Surrogate-model predictions

According to ML-predicted r²SCAN+rVV10, Mg2PN3(100) (Cmc2_1) grown on GaAs(100) (F-43m) has a work of separation W_sep of 0.9 J/m2. At the ML-predicted r²SCAN+rVV10 level, Ag3Sn(100) (Pmmn) grown on Sc2C(0001) (P-3m1) shows a work of separation W_sep of 2.56 J/m2. At the ML-predicted r²SCAN+rVV10 level, CuAu(101) (P4/mmm) grown on AgAlSe2(101) (I-42d) (remark: this method failed a lab check: work of separation) shows a work of separation W_sep of 1.23 J/m2. At the ML-predicted r²SCAN+rVV10 level, P63/mmc InSe(0001) on P21/m In6S7(101) shows a work of separation W_sep of 0.24 J/m2. At the ML-predicted r²SCAN+rVV10 level, Ir(111) bonded to Mo2B(101) (CuAl2 structure) (remark: this method has passed no lab check, and failed one on pairs that react) shows a work of separation W_sep of 5.18 J/m2. At the ML-predicted r²SCAN+rVV10 level, Pm-3m HoHg(111) on Pm-3m Sc3InN(110) shows a work of separation W_sep of 2.33 J/m2. According to ML-predicted r²SCAN+rVV10, TiSi2(010) (Fddd) grown on NiS(02-21) (R3m) has a work of separation W_sep of 2.39 J/m2. According to ML-predicted r²SCAN+rVV10, HfRu(110) (Pm-3m) grown on Rh(111) (Fm-3m) has a work of separation W_sep of 5.1 J/m2. According to ML-predicted r²SCAN+rVV10, Ba2ZrS4(001) (I4/mmm) grown on PbTe(100) (Fm-3m) has a work of separation W_sep of 0.5 J/m2. At the ML-predicted r²SCAN+rVV10 level, ErMg(100) (Pm-3m) grown on Ta2C(01-11) (P-3m1) shows a work of separation W_sep of 2.85 J/m2. At the ML-predicted r²SCAN+rVV10 level, Ti(10-10) (P6_3/mmc) grown on Mo2C(010) (Pbcn) shows a work of separation W_sep of 5.39 J/m2. At the ML-predicted r²SCAN+rVV10 level, P42/mnm IrO2(110) on P-4m2 CdZnTe2(100) [zincblende (110)] (remark: this method failed a lab check: work of separation) shows a work of separation W_sep of 1.52 J/m2. According to ML-predicted r²SCAN+rVV10, NbRu(101) (P4/mmm) grown on ScSi(111) (Cmcm) has a work of separation W_sep of 3.49 J/m2. At the ML-predicted r²SCAN+rVV10 level, LaOF(001) (P4/nmm) grown on Bi12SiO20(110) (I23) shows a work of separation W_sep of 0.79 J/m2. According to ML-predicted r²SCAN+rVV10, Ni3Se2(10-11) (R32) grown on AlP(110) (F-43m) (remark: this method failed a lab check: work of separation) has a work of separation W_sep of 0.78 J/m2. At the ML-predicted r²SCAN+rVV10 level, LuMg(111) (Pm-3m) grown on YPt3(111) (Pm-3m) shows a work of separation W_sep of 3.84 J/m2. At the ML-predicted r²SCAN+rVV10 level, Cu3Sn(021) (Pmmn) grown on YGa2(10-11) (P6/mmm) shows a work of separation W_sep of 2.21 J/m2. At the ML-predicted r²SCAN+rVV10 level, Bi2Se3(0001) (R-3m) grown on SrSb2O6(11-20) (P-31m) shows a work of separation W_sep of 0.29 J/m2. According to ML-predicted r²SCAN+rVV10, Cr2O3(0001) (R-3c) grown on HfO2(001) (P4_2/nmc) has a work of separation W_sep of 1.22 J/m2. According to ML-predicted r²SCAN+rVV10, C(110) (Fd-3m) grown on RbN3(001) (I4/mcm) has a work of separation W_sep of 1.28 J/m2. At the ML-predicted r²SCAN+rVV10 level, ScPt3(111) (Pm-3m) grown on TaN(10-10) (P-6m2) shows a work of separation W_sep of 2.32 J/m2. According to ML-predicted r²SCAN+rVV10, NbIr3(110) (Pm-3m) grown on Sn(100) (I4_1/amd) has a work of separation W_sep of 3.77 J/m2. At the ML-predicted r²SCAN+rVV10 level, BaTe3(001) (P-42_1m) grown on YN(100) (Fm-3m) shows a work of separation W_sep of 0.49 J/m2. At the ML-predicted r²SCAN+rVV10 level, Ag(001) on Si-ended RuSi(111) (caesium chloride structure) (remark: this method has passed no lab check, and failed one on pairs that react) shows a work of separation W_sep of 2.33 J/m2. According to ML-predicted r²SCAN+rVV10, TlBiS2(0001) (R-3m) grown on Bi2O2Te(112) (I4/mmm) has a work of separation W_sep of 0.38 J/m2. At the ML-predicted r²SCAN+rVV10 level, P-6m2 MoP(0001) on R-3m B13C2(0001) shows a work of separation W_sep of 5.18 J/m2. At the ML-predicted r²SCAN+rVV10 level, Nb(111) (Im-3m) grown on LaPt2(100) (Fd-3m) shows a work of separation W_sep of 3.58 J/m2. At the ML-predicted r²SCAN+rVV10 level, Sc(0001) on RhSi(110) (FeSi structure) (remark: this method has passed no lab check, and failed one on pairs that react) shows a work of separation W_sep of 3.72 J/m2. According to ML-predicted r²SCAN+rVV10, Fm-3m ZrN(100) on Pm-3m LuMg(110) has a work of separation W_sep of 2.16 J/m2. At the ML-predicted r²SCAN+rVV10 level, Ti(0001) (P6_3/mmc) grown on Bi2O3(10-1) (P2_1/c) (remark: this method failed a lab check: work of separation) shows a work of separation W_sep of 3.86 J/m2. According to ML-predicted r²SCAN+rVV10, CsF(100) (Fm-3m) grown on Sb2Te2Se(0001) (R-3m) has a work of separation W_sep of 0.18 J/m2. According to ML-predicted r²SCAN+rVV10, Nb3Se4(10-10) (P6_3/m) grown on Ni3Ge(110) (Pm-3m) has a work of separation W_sep of 2.21 J/m2.